Machine-learning estimates, not calculations

At the ML-estimated r2SCAN+rVV10 level, cubic TaIr3 (111)/hexagonal Ti2InN (0001) shows a work of separation W_sep of 5.79 J/m2.
According to ML-estimated r2SCAN+rVV10, cubic Mo3Si (100)/cubic ZrN (100) has a work of separation W_sep of 2.67 J/m2.
According to ML-estimated r2SCAN+rVV10, P6/mmm BaAg5(0001) on Pm-3m BaMoO3(111) has a work of separation W_sep of 2.06 J/m2.
According to ML-estimated r2SCAN+rVV10, CsCl-type PrHg (110)/orthorhombic ScGe (001) has a work of separation W_sep of 1.72 J/m2.
At the ML-estimated r2SCAN+rVV10 level, Fm-3m LaBi(100) on P212121 BaSiO3(001) (remark: this method failed a lab check: work of separation) shows a work of separation W_sep of 0.86 J/m2.
According to ML-estimated r2SCAN+rVV10, C40 TaGe2 (10-10)/β-Mn-type Mo3Al2C (110) has a work of separation W_sep of 3.7 J/m2.
According to ML-estimated r2SCAN+rVV10, cubic BeS (100)/defect chalcopyrite ZnAl2Se4 (100) has a work of separation W_sep of 0.79 J/m2.
According to ML-estimated r2SCAN+rVV10, tetragonal NbAs (101)/monoclinic CuAl (11-2) has a work of separation W_sep of 2.65 J/m2.
At the ML-estimated r2SCAN+rVV10 level, tetragonal Hf3Si2 (100)/orthorhombic Gd3NbO7 (111) (remark: this method failed a lab check: work of separation) shows a work of separation W_sep of 2.5 J/m2.
At the ML-estimated r2SCAN+rVV10 level, cubic Rb2S (111)/4H-CdBr2 (0001) [4H polytype] shows a work of separation W_sep of 0.19 J/m2.
At the ML-estimated r2SCAN+rVV10 level, hexagonal Be (0001)/trigonal Pd3P2S8 (0001) (remark: this method failed a lab check: work of separation) shows a work of separation W_sep of 0.95 J/m2.
At the ML-estimated r2SCAN+rVV10 level, hexagonal Ti (10-11)/trigonal La2O2S (0001) (remark: this method failed a lab check: work of separation) shows a work of separation W_sep of 1.96 J/m2.
At the ML-estimated r2SCAN+rVV10 level, δ-Ni2Si (100)/cubic TaIr3 (110) shows a work of separation W_sep of 4.6 J/m2.
According to ML-estimated r2SCAN+rVV10, Mn5Si3-type Y5Si3 (10-10)/orthorhombic RbO (013) (remark: this method failed a lab check: work of separation) has a work of separation W_sep of 0.33 J/m2.
According to ML-estimated r2SCAN+rVV10, cubic InSb (100)/cubic BaSe (100) has a work of separation W_sep of 0.57 J/m2.
According to ML-estimated r2SCAN+rVV10, P-6m2 MoC(11-20) on P63/mmc Ti(0001) has a work of separation W_sep of 6.06 J/m2.
According to ML-estimated r2SCAN+rVV10, hexagonal ZnO (0001)B/orthorhombic InVO4 (010) has a work of separation W_sep of 1.88 J/m2.
According to ML-estimated r2SCAN+rVV10, tetragonal TaP (103)/fcc Pt (100) has a work of separation W_sep of 4.19 J/m2.
According to ML-estimated r2SCAN+rVV10, Pm-3m TmTl(111) on Fm-3m TbTe(100) has a work of separation W_sep of 1.27 J/m2.
According to ML-estimated r2SCAN+rVV10, rhombohedral Ni3C (10-14)/fcc Rh (100) has a work of separation W_sep of 4.37 J/m2.
According to ML-estimated r2SCAN+rVV10, L12 Ni3Si (111)/cubic TiRu (111) has a work of separation W_sep of 4.27 J/m2.
At the ML-estimated r2SCAN+rVV10 level, monoclinic TaSb2 (20-1)/cubic PbS (110) (remark: this method failed a lab check: work of separation) shows a work of separation W_sep of 0.57 J/m2.
At the ML-estimated r2SCAN+rVV10 level, Pnma Ni2Si(100) on I-42d SiO2(110) (remark: this method failed a lab check: work of separation) shows a work of separation W_sep of 1.75 J/m2.
According to ML-estimated r2SCAN+rVV10, P-3m1 Sc2C(0001) on I4/mmm SrGa4(103) has a work of separation W_sep of 2.24 J/m2.